Machine-learning estimates for real and hypothetical materials (not simulated directly).

crystal & symmetry & functional & remark & top optical phonon [cm-1] \\
\hline
InSn$_{2}$SO$_{6}$ & P2$_{1}$/c & ML-r2SCAN meta-GGA & without LO-TO splitting & 941 \\
Ba2Zn(BO3)2 & C2/c & ML-r2SCAN0 & without LO-TO splitting & 1332 \\
TaCaIO$_{6}$ & P312 & ML-r2SCAN meta-GGA & without LO-TO splitting & 736 \\
RuNpZr$_{3}$S$_{7}$ & R$\bar{3}$ & ML-r2SCAN+rVV10 & without LO-TO splitting & 362 \\
ThCeO$_{4}$ & P4/mmm & ML-r2SCAN+U & without LO-TO splitting & 524 \\
VOMo & P1 & ML-r2SCAN+rVV10 & without LO-TO splitting & 535 \\
W$_{2}$V$_{3}$ & I4/mmm & ML-r2SCAN meta-GGA & without LO-TO splitting & 314 \\
W$_{3}$CuZn$_{5}$Sr$_{3}$O$_{12}$F$_{11}$ & P2/c & ML-r2SCANh & without LO-TO splitting & 880 \\
KRa2Y3Nb2O12 & P-6m2 & ML-PBEsol+U & without LO-TO splitting & 803 \\
Sr$_{2}$Sb$_{2}$O$_{2}$Se$_{3}$ & C2/m & ML-PBE0 & without LO-TO splitting & 641 \\
BiSrNa & P$\bar{6}$2m & ML-HSEsol & without LO-TO splitting & 182 \\
V$_{4}$Cu$_{2}$O$_{9}$ & C2/c & ML-r2SCAN+U & without LO-TO splitting & 760 \\
MnGeTeO$_{6}$ & P$\bar{3}$1c & ML-r2SCAN+U & without LO-TO splitting & 716 \\
Ag$_{3}$YSe$_{3}$ & R$\bar{3}$ & ML-r2SCAN+rVV10 & without LO-TO splitting & 191 \\
HfCa$_{10}$Sr$_{3}$P$_{6}$O$_{30}$ & P2$_{1}$/c & ML-r2SCANh & without LO-TO splitting & 1097 \\
Pb3V2O8 & P21/c & ML-r2SCAN0 & without LO-TO splitting & 929 \\